Output of a DFT surrogate for known or invented materials (not simulated directly):

We ran ML-r2SCAN with spin–orbit coupling on TlPb8O4I9 (P4/n) and found that its valence-band spin-splitting energy is 0.00 meV.

We ran ML-r2SCAN with spin–orbit coupling on Rb₄TlF₇ (P1̄) and found that its valence-band spin-splitting energy is 0.00 meV.

We ran ML-r2SCAN with spin–orbit coupling on B16H15NO3S (P-1) and found that its valence-band spin-splitting energy is 0.00 meV.

We ran ML-r2SCAN with spin–orbit coupling on K₂AgYI₆ (P6₃) and found that its valence-band spin-splitting energy is 0.63 meV.

When K₂Y₄Sn₂Te₁₁ (P4/ncc) is calculated with ML-r2SCAN with spin–orbit coupling, the valence-band spin-splitting energy is 0.00 meV.

When Cs₄H₂ClF (Imma) is calculated with ML-r2SCAN with spin–orbit coupling, the valence-band spin-splitting energy is 0.00 meV.

When CdCeV₂O₈ (I4̄m2) is calculated with ML-r2SCAN with spin–orbit coupling, the valence-band spin-splitting energy is 0.45 meV.

When Gd9TiIn7Te7O47 (P21/c) is calculated with ML-r2SCAN with spin–orbit coupling, the valence-band spin-splitting energy is 0.00 meV.

When K₂BaP₂O₇ (P4₂/mnm) is calculated with ML-r2SCAN with spin–orbit coupling, the valence-band spin-splitting energy is 0.00 meV.

When RbKTlCl₃ (P2₁/m) is calculated with ML-r2SCAN with spin–orbit coupling, the valence-band spin-splitting energy is 0.00 meV.

When Ba₂PtO₄ (I4/mmm) is calculated with ML-r2SCAN with spin–orbit coupling, the valence-band spin-splitting energy is 0.00 meV.

When O₁₈H₃₆Pb₂₀N₄ (P1̄) is calculated with ML-r2SCAN with spin–orbit coupling, the valence-band spin-splitting energy is 0.00 meV.